Estimated by a model fitted to DFT

3C-SiC [F-43m], Te on Si's site next to a vacancy of C by ML-estimated hybrid DFT (HSE06) → association energy for (Te(Si)-V(C))^• formed from Te(Si)^•• + V(C)^× + e⁻ (energy released on pairing) 2.71 eV
wurtzite BeO [P63mc], Cl on O's site next to interstitial C by estimated hybrid DFT (HSE06) → association energy for neutral pair from neutral constituents (energy released on pairing) 4.32 eV
α-Al2O3 [R-3c], As on O's site next to Ge on Al's site by estimated hybrid DFT (HSE06) → association energy for (As(O)-Ge(Al))^× formed from As(O)′ + Ge(Al)^• (energy released on pairing) 1.66 eV
orthorhombic HfO2 [Pca21], titanium-for-hafnium substitution complexed with potassium in an interstitial position (Ti(Hf)–K(i)) by surrogate hybrid DFT (HSE06) → association energy for (Ti(Hf)-K(i))^•• formed from Ti(Hf)^• + K(i)^• (energy released on pairing) 0.42 eV
2H-WS2 [P63/mmc], Ga on S's site next to Mo on W's site by surrogate hybrid DFT (HSE06) → association energy for (Ga(S)-Mo(W))′ formed from Ga(S)′ + Mo(W)^× (energy released on pairing) 0.06 eV
InGaZnO4 [P2/m], Be on In's site next to Y on In's site, an ordered alloy by ML-hybrid DFT (HSE06) → association energy for (Be(In)-Y(In))^× formed from Be(In)^× + Y(In)^× (energy released on pairing) 0.25 eV
Si, fluorine in an interstitial position complexed with nitrogen in an interstitial position (F(i)–N(i)) by ML-predicted hybrid DFT (HSE06) → association energy for neutral pair from neutral constituents (energy released on pairing) 2.43 eV
cubic diamond (C), boron on a lattice site complexed with hydrogen in an interstitial position (B(C)–H(i)) by ML-predicted hybrid DFT (HSE06) → association energy for (B(C)-H(i))′′ formed from B(C)′ + H(i)′ (energy released on pairing) -1.33 eV
AlN, bromine-for-nitrogen substitution complexed with a lithium-for-aluminum substitution (Br(N)–Li(Al)) by ML-estimated hybrid DFT (HSE06) → association energy for EF at the VBM (energy released on pairing) 1.17 eV
2H-WSe2, indium-for-tungsten substitution complexed with a molybdenum-for-tungsten substitution (In(W)–Mo(W)) by estimated hybrid DFT (HSE06) → association energy for neutral pair from neutral constituents (energy released on pairing) -0.03 eV
rutile GeO2 [P42/mnm], Zr on Ge's site next to interstitial F by ML-hybrid DFT (HSE06) → association energy for (Zr(Ge)-F(i))′ formed from Zr(Ge)^× + F(i)′ (energy released on pairing) 0.62 eV
tetragonal ZrSiO4 [I41/amd], barium-for-silicon substitution complexed with a zinc-for-zirconium substitution (Ba(Si)–Zn(Zr)) by estimated hybrid DFT (HSE06) → association energy for (Ba(Si)-Zn(Zr))^× formed from Ba(Si)^• + Zn(Zr)′ (energy released on pairing) 2.2 eV
α-quartz SiO2 [P3221], sodium-for-silicon substitution complexed with copper in an interstitial position (Na(Si)–Cu(i)) by estimated hybrid DFT (HSE06) → association energy for (Na(Si)-Cu(i))′ formed from Na(Si)′′ + Cu(i)^• (energy released on pairing) 3.64 eV
GaN, silicon-for-gallium substitution complexed with copper in an interstitial position (Si(Ga)–Cu(i)) by estimated hybrid DFT (HSE06) → association energy for (Si(Ga)-Cu(i))^× formed from Si(Ga)^• + Cu(i)′ (energy released on pairing) 0.83 eV
Ge, zinc on a lattice site complexed with a single vacancy (Zn(Ge)–V(Ge)) by ML-hybrid DFT (HSE06) → association energy for (Zn(Ge)-V(Ge))′ formed from Zn(Ge)′′ + V(Ge)^× + h⁺ (energy released on pairing) 1.28 eV
rhombohedral perovskite AlLaO3, carbon-for-oxygen substitution complexed with potassium in an interstitial position (C(O)–K(i)) by ML-estimated hybrid DFT (HSE06) → association energy for neutral pair from neutral constituents (energy released on pairing) 2.9 eV
ZnO, silicon-for-oxygen substitution complexed with an yttrium-for-zinc substitution (Si(O)–Y(Zn)) by ML-hybrid DFT (HSE06) → association energy for (Si(O)-Y(Zn))^•• formed from Si(O)^• + Y(Zn)^• (energy released on pairing) -0.07 eV
InP, potassium-for-indium substitution complexed with vanadium in an interstitial position by ML-estimated hybrid DFT (HSE06) → association energy for (K(In)-vanadium(i))′ formed from K(In)′′ + vanadium(i)^• (energy released on pairing) 1.08 eV
hexagonal La2O3 [P-3m1], Ti on La's site next to Y on La's site by estimated hybrid DFT (HSE06) → association energy for (Ti(La)-Y(La))^× formed from Ti(La)^× + Y(La)^× (energy released on pairing) 0.1 eV
h-BN, scandium-for-boron substitution complexed with a missing boron atom (Sc(B)–V(B)) by ML-estimated hybrid DFT (HSE06) → association energy for (Sc(B)-V(B))^× formed from Sc(B)^× + V(B)^× (energy released on pairing) 3 eV
fluorite CaF2, interstitial fluorine complexed with nickel in an interstitial position (F(i)–Ni(i)) by ML-hybrid DFT (HSE06) → association energy for EF at midgap (energy released on pairing) 0.79 eV
beta-Ga2O3 [C2/m], Al on Ga's site next to Fe on Ga's site by estimated hybrid DFT (HSE06) → association energy for (Al(Ga)-Fe(Ga))^× formed from Al(Ga)^× + Fe(Ga)^× (energy released on pairing) 0 eV
cubic Sc2O3, bromine-for-oxygen substitution complexed with a missing oxygen atom (Br(O)–V(O)) by estimated hybrid DFT (HSE06) → association energy for (Br(O)-V(O))′′ formed from Br(O)′ + V(O)′ (energy released on pairing) 0.6 eV
zinc-blende Si0.5Ge0.5, platinum-for-silicon substitution complexed with a missing silicon atom (Pt(Si)–V(Si)), ordered alloy phase by ML-hybrid DFT (HSE06) → association energy for EF at the VBM (energy released on pairing) 0.64 eV
bixbyite In2O3 [Ia-3], O on In's site next to interstitial Ni by ML-estimated hybrid DFT (HSE06) → association energy for Fermi level at the host's own trapped hole's level (energy released on pairing) -0.4 eV
monoclinic ZrO2 [P21/c], boron-for-zirconium substitution complexed with a beryllium-for-zirconium substitution (B(Zr)–Be(Zr)) by estimated hybrid DFT (HSE06) → association energy for Fermi level at the host's own trapped hole's level (energy released on pairing) 0.92 eV
CuAu-I ordered InGaAs2 [P-4m2], Ca on In's site next to Zr on In's site, an ordered alloy by estimated hybrid DFT (HSE06) → association energy for neutral pair from neutral constituents (energy released on pairing) 0.9 eV